Values estimated by a neural network for known or invented materials (not first-principles results)

Crystal & Space group & Method & Heat of formation [eV per atom] \\
\hline
tetragonal Ta12Tc2SbC9S8 & No. 82 & ML-r2SCAN meta-GGA & -0.76 \\
tetragonal sodium platinum silicide NaPt4Si3 & No. 123 & ML-r2SCAN meta-GGA & -0.64 \\